ML-r²SCAN gives the palladium–barium anti-site defect pair in Ba-Pd-Ga compound BaPdGa (C2/m) (charge: 0) an energy to exchange two nearby atoms of 3.02 eV. ML-r²SCAN gives In and Pt on each other's sites in SrPtIn4 (Cmcm) (charge: 0) an energy to exchange two nearby atoms of 1.44 eV. ML-r²SCAN predicts that the molybdenum–iron anti-site defect pair in YFe8Po3Mo2Ir (Cmcm) (charge: 0) has an energy to exchange two nearby atoms of 0.66 eV. ML-r²SCAN gives the carbon–sulfur anti-site defect pair in C10H11N3O2S (Cc) (charge: 0) an energy to exchange two nearby atoms of 2.10 eV. ML-r²SCAN gives the calcium–lanthanum anti-site defect pair in CaLaAlSiO6 (F-43m) (charge: 0) an energy to exchange two nearby atoms of 0.91 eV. ML-r²SCAN gives the selenium–gold anti-site defect pair in Tl4Au6Se5 (thallium gold selenide) (P-62c) (charge: 0) an energy to exchange two nearby atoms of 1.52 eV. ML-r²SCAN gives Ga and Bi on each other's sites in Bi2Ga4O9 (Pbam) (charge: 0) an energy to exchange two nearby atoms of 2.54 eV. ML-r2SCAN+rVV10 gives the lithium–magnesium anti-site defect pair in LiMg2InSe4 (lithium magnesium indium selenide) (I-42m) (charge: 0) an energy to exchange two nearby atoms of 0.43 eV. ML-r²SCAN predicts that Zn and Mn on each other's sites in Mn3Zn5 (I4/mmm) (charge: 0) has an energy to exchange two nearby atoms of 0.07 eV. ML-r²SCAN gives O and V on each other's sites in YV13CrC2O6 (R-3m) (charge: 0) an energy to exchange two nearby atoms of 4.77 eV. ML-r²SCAN gives Sr and Zn on each other's sites in Sr2ZnAl (Amm2) (charge: 0) an energy to exchange two nearby atoms of 1.69 eV. ML-r²SCAN predicts that the rhodium–iron anti-site defect pair in CuFeRh4S8 (copper iron rhodium sulfide) (F-43m) (charge: 0) has an energy to exchange two nearby atoms of 0.71 eV.